Machine-learning estimates, not calculations

Q: What does estimated HSE06 give for the Ta_{Zr}–Sr_{Zr} complex in monoclinic zirconium dioxide [P21/c, monoclinic] (remark: shallow levels aren't counted)?
A: The trap level Et − Ev (+/2+) is 0.43 eV.

Q: What does ML-estimated HSE06 give for Ga on Si's site next to interstitial Cl in 4H-SiC [P63mc]?
A: The E_bind (positive if bound) for Ga_{Si} (q = -1) + Cl_{i} (q = +1) -> (Ga_{Si}–Cl_{i}) (q = 0) is 0.83 eV.

Task: estimate the ML-predicted r2SCAN result for Ta_{i} diffusion in germanium (Ge) [Fd-3m, cubic] (diamond-cubic, charge state +2).
Answer: migration barrier 1.85 eV

Q: What does surrogate r2SCAN give for Pd migration by the vacancy mechanism in Si [Fd-3m] (diamond-cubic, on Si's site, paired with a vacancy of Si, charge 0)?
A: The migration barrier is 1.27 eV.